Estimates for ideal, clean interfaces

| Compound | Functional | Work of separation [J m-2] |
|---|---|---|
| Pm-3m MgPd(111) on P63/mmc Ru(0001) | estimated r2SCAN+rVV10 | 3.22 |
| AgScSe₂ (101̄2) on top of TlI (010) | estimated r2SCAN+rVV10 | 0.42 |